Machine-learning estimates, not calculations

diamond-cubic Ge (space group Fd-3m), Sb on Ge's site next to interstitial vanadium (V, which isn't a vacancy) by ML-predicted HSE06 (remark: shallow levels aren't counted) => transition level above valence band (+2/+1) 0.38 eV
β-Ga2O3 (space group C2/m), C_O-O_i pair by ML-HSE06 => energy released by the reaction C_O(0) + O_i(-2) → C_O–O_i(-2) 1.03 eV